Estimates, from a fitted model

Table. ML-estimated thermal conductivity [W/(cm K)].
TaLuCa2O6: 0.0272
Tl2MgHf2Se2S6: 0.0080
MnSi2: 0.103
As2K: 0.0118
GaAg5S4 (P2_1/m): 0.00335
VMnS3: 0.0248
Eu2TiO4: 0.0265
Li3NbS3.4Se0.6 (P-43m): 0.0210
CsOs2Sb2: 0.062
MgCrSb (P4/nmm): 0.0340
Cd0.2Zn0.8CO3: 0.0238
Tm5(SiBi)2: 0.0322
V2S: 0.071
HgSe0.8S0.2 (F-43m): 0.0082
Fe0.8835Mn0.0465O: 0.0487
Nd1.87Cu0.13O3: 0.0275
Sn0.95Ge0.05O: 0.0311
Sc2Ba3S6: 0.0127
Ca0.9Sr0.1O: 0.087
NiPTm: 0.143
Pd3Sn4Hf3: 0.054
AgInCl4: 0.0058
Pt0.9Hf0.1S2: 0.203
ZnLi2F4: 0.0285